Estimated by a model fitted to DFT

[surrogate HSE06] 4H-SiC in P63mc, Ag on the Si site paired with B in place of one C atom (remark: shallow levels aren't counted): ε(-2/-3) − E_V = 2.66 eV
[ML-HSE06] m-HfO2, one H atom in an interstitial position and substitutional Be on the Hf site side by side: complex binding energy with E_F at mid-gap = 1.56 eV